# Neural-network predictions for possibly hypothetical materials

## Bi2TeO5 (space group Cmcm), (110) surface plane
ML-r2SCAN+rVV10 results
ionization potential (IP): 5.5 eV

## V2TeO8 (space group Cm), (010) surface plane
ML-DFT (r2SCAN) results
ionization potential (IP): 8.0 eV